These notes report only estimates from a machine-learned model of what the named methods would give, not calculations or measurements. Some random noise has been added.

This section concerns Sb on a host lattice site immediately neighbouring substitutional Ga in germanium, whose pairing energy (isolated neutral defects minus neutral pair, positive if bound) in estimated HSE06 is about 1.2 eV.
Within the estimated HSE06 approximation, the binding energy (energy released when two neutral defects form a neutral pair) for the Ag_i defect captured by a vacant In site in bixbyite In2O3 takes the value 6.2 eV.
System: In occupying one Si site located at the SiGe(110)/NiSi2 (fluorite type) boundary (remark: an idealized interface); functional: estimated r2SCAN; segregation energy (energy change on moving the dopant from inside the semiconductor to its most stable interface site): -0.69 eV.
As for an overlayer of Cu(001) on FeSi-type CoSi(110) with Cl at a coverage of 0.56 ML at the buried interface (remark: not checked against measurements), the relaxed work of separation with estimated r2SCAN comes out at about 0.4 J/m2.
Going by estimated r2SCAN, the segregation energy for Nb at an interstitial site at the interface of amorphous Al0.6Hf0.4O1.7 on SiGe(001) (remark: an idealized interface; a learned potential made the glass) should be -0.20 eV.
Estimated overall binding energy for the TeGa2V cluster in Ge (Fd-3m) (remark: all defects neutral) (estimated HSE06): about 3.61 eV.
The estimated r2SCAN bulk-to-interface segregation energy for an extra vanadium atom between lattice sites at the interface of Si(001) with an overlayer of amorphous La2O3 (remark: an idealized interface; a learned potential made the glass) is 0.00 eV.
